Estimates, from a fitted model

ML-estimated workfunction [eV]:
CoBi2In2Te10Sb2: 5.0
AsSbTeSe2: 5.2
MgB1.79N0.21: 3.7
trigonal Hf2N2O (No. 164): 4.5
Ca0.3Yb0.7: 2.6
SnBa2Te4: 4.6
Zn2AsI (R-3m): 5.0
Cs2Sn(PS3)2: 4.3